Ge0.25Si0.75/MgS0.8125Se0.125Te0.0625 heterostructure on Ge(110) / ML-HSE06 + spin-orbit coupling / predicted first layer's gap 0.90 eV